| crystal | method | remark | electron barrier [eV] |
|---|---|---|---|
| TiAl2/AlGaN2(0001) Schottky contact | ML-r2SCAN with HSE06 band edges | this method failed a lab check | 1.24 |
| PdGa/6H-SiC(0001) Schottky contact | ML-r2SCAN with HSE06 band edges | this method failed a lab check | 1.37 |
| VRh3/ZnO(0001) Schottky contact | ML-r2SCAN with HSE06 band edges | this method failed a lab check | -0.41 |
| PtPb4/ZnO(10-10) Schottky contact | ML-r2SCAN with HSE06 band edges | this method failed a lab check | 0.03 |
| Hf5Ga3/BP(110) Schottky contact | ML-r2SCAN with HSE06 band edges | this method failed a lab check | 1.18 |
| AuSn/AlN(10-10) Schottky contact | ML-r2SCAN with HSE06 band edges | this method failed a lab check | 2.72 |
| LaPd3 on Ge(110) | ML-r2SCAN with HSE06 band edges | this method failed a lab check | 0.60 |
| Nb3Pt/CdZnTe2(110) Schottky contact | ML-r2SCAN with HSE06 band edges | this method failed a lab check | 0.49 |
| Ru2B3/ZnO(000-1) Schottky contact | ML-r2SCAN with HSE06 band edges | this method failed a lab check | 0.04 |
| CoIn3/H-terminated diamond(001) Schottky contact | ML-r2SCAN with HSE06 band edges | this method failed a lab check | 4.91 |
| PtGa2/O-terminated diamond(111) Schottky contact | ML-r2SCAN with HSE06 band edges | this method failed a lab check | 4.33 |
| LaSn3/4H-SiC(000-1) Schottky contact | ML-r2SCAN with HSE06 band edges | this method failed a lab check | 2.49 |
| PtSn on c-BN(001) | ML-r2SCAN with HSE06 band edges | this method failed a lab check | 3.35 |
| Nb3Au2/ZnO(0001) Schottky contact | ML-r2SCAN with HSE06 band edges | this method failed a lab check | -0.69 |
| CrSi/Si(111) Schottky contact, with segregated W | ML-r2SCAN with HSE06 band edges | this method failed a lab check | 0.48 |
| Ti3Pd5/AlN(000-1) Schottky contact | ML-r2SCAN with HSE06 band edges | this method failed a lab check | 2.46 |
| Rh2P/AlSb(110) Schottky contact | ML-r2SCAN with HSE06 band edges | this method failed a lab check | 0.96 |
| Hf2Si/6H-SiC(0001) Schottky contact | ML-r2SCAN with HSE06 band edges | this method failed a lab check | 0.90 |
| Ni/diamond(110) Schottky contact | ML-r2SCAN with HSE06 band edges | this method failed a lab check | 4.27 |
| NbH2/diamond(110) Schottky contact | ML-r2SCAN with HSE06 band edges | this method failed a lab check | 4.38 |
| Lu3Si5/AlN(10-10) Schottky contact | ML-r2SCAN with HSE06 band edges | this method failed a lab check | 2.35 |
| PtBi2/ZnO(0001) Schottky contact | ML-r2SCAN with HSE06 band edges | this method failed a lab check | -0.46 |
| Ca3Au/N-terminated diamond(001) Schottky contact | ML-r2SCAN with HSE06 band edges | this method failed a lab check | 3.37 |
| TiSb2 on β-Ga2O3(-201) | ML-r2SCAN with HSE06 band edges | this method failed a lab check | -0.16 |